# Surrogate-model predictions for materials that may not exist (not first-principles results)

Q: What does ML-HSE06 give for Ba2VO4 (space group Pba2)?
A: The ε∞ is 3.66.

Task: estimate the ML-r2SCAN result for KRbTa₂O₆ (potassium rubidium tantalum oxide) (space group R3̄m, #166).
Answer: ε∞ 4.12

Task: estimate the ML-r2SCAN result for KHgPdO₃ (potassium mercury palladium oxide) (space group C2/m, #12).
Answer: ε∞ 5.60

Task: estimate the ML-r2SCAN result for K3Sr2ZnAs2P (space group Pmmn).
Answer: high-frequency dielectric constant ε∞ (r2SCAN) 6.21

Q: What does ML-r2SCAN give for Al₂Mg₃Si₆O₁₈ (space group Cccm, #66)?
A: The ε∞ is 2.31.

Q: What does ML-r2SCAN give for Pb4ZrMn3O12 (space group P-1)?
A: The ε∞ is 8.1.

Task: estimate the ML-HSE06 result for ScO₂H (space group Pnma, #62).
Answer: ε∞ 3.39

Q: What does ML-HSE06 give for CsMnZrF₇ (cesium manganese zirconium fluoride) (space group Cmcm, #63)?
A: The ε∞ is 2.25.

Task: estimate the ML-r2SCAN result for MnIn2Se2S2 (space group P-42m).
Answer: high-frequency dielectric constant ε∞ (r2SCAN) 6.07

Task: estimate the ML-r2SCAN result for Ga₃InSr₆P₈O₃₂ (space group Pna2₁, #33).
Answer: ε∞ 2.79

Q: What does ML-HSE06 give for ZnMn₂MgC₂O₁₂ (space group P1, #1)?
A: The ε∞ is 3.51.

Task: estimate the ML-r2SCAN+U and HSE06 result for Cu2Mg13O16 (space group C2/m).
Answer: ε∞ 3.64

Task: estimate the ML-r2SCAN+U and HSE06 result for CsVF₄·2H₂O (space group C2/c, #15).
Answer: ε∞ 2.16

Q: What does ML-r2SCAN give for MoO₂F₂ (space group Cmcm, #63)?
A: The ε∞ is 3.31.

Q: What does ML-r2SCAN+U and PBEsol+U give for Sn₃Mn₁₀Ca₃Li₂O₂₈ (space group C2/c, #15)?
A: The ε∞ is 6.04.

Q: What does ML-r2SCAN give for AlSiO₆As (space group P2₁2₁2₁, #19)?
A: The high-frequency dielectric constant ε∞ (r2SCAN) is 2.37.

Q: What does ML-r2SCAN give for CaPtO₃ (calcium platinum oxide) (space group P6₃mc, #186)?
A: The ε∞ is 4.98.

Q: What does ML-r2SCAN0 give for K₃PrF₆ (potassium praseodymium fluoride) (space group I4/mmm, #139)?
A: The ε∞ is 1.86.

Q: What does ML-HSE06 give for Al₃Co₂YSi₂O₁₂ (space group I4₁/acd, #142)?
A: The ε∞ is 3.37.

Q: What does ML-r2SCAN give for ZnPdO₃ (zinc palladium oxide) (space group P3̄1c, #163)?
A: The ε∞ is 8.5.

Task: estimate the ML-r2SCAN result for Y₃CuSnO₇ (yttrium copper tin oxide) (space group P1̄, #2).
Answer: ε∞ 4.29

Task: estimate the ML-r2SCAN result for Zn₃Ga₂Te₄ (zinc gallium telluride) (space group Pmm2, #25).
Answer: high-frequency dielectric constant ε∞ (r2SCAN) 10.4

Q: What does ML-r2SCAN give for DyClF₁₀B₂ (space group P2₁/m, #11)?
A: The ε∞ is 2.10.

Q: What does ML-r2SCAN give for AgPtO₂ (silver platinum oxide) (space group P2/m, #10)?
A: The ε∞ is 9.6.

Task: estimate the ML-HSE06 result for Bi2CoF12 (space group P-1).
Answer: ε∞ 2.61

Q: What does ML-r2SCAN and r2SCAN+rVV10 give for Cu₃Mn₂ZrLa₆O₁₈ (space group I4/mmm, #139)?
A: The ε∞ is 6.50.

Q: What does ML-HSE06, on the structure from r2SCAN give for LiZrGeO5 (space group P212121)?
A: The HSE06 electronic dielectric constant is 3.42.

Task: estimate the ML-HSE06 result for Sr3Cu3Si4Sb3Se15 (space group P21/m).
Answer: ε∞ 7.59

Task: estimate the ML-r2SCAN+U and HSE06 result for YMn₃Co₄O₁₂ (yttrium manganese cobalt oxide) (space group Cm, #8).
Answer: ε∞ 6.22

Task: estimate the ML-r2SCAN result for Si2Te2I (space group P-1).
Answer: high-frequency dielectric constant ε∞ (r2SCAN) 6.33

Task: estimate the ML-HSE06 result for ZnScF₅ (zinc scandium fluoride) (space group C2/c, #15).
Answer: ε∞ 2.16

Task: estimate the ML-HSE06 result for Sr2VCdAg4O11 (space group I41/a).
Answer: ε∞ 6.06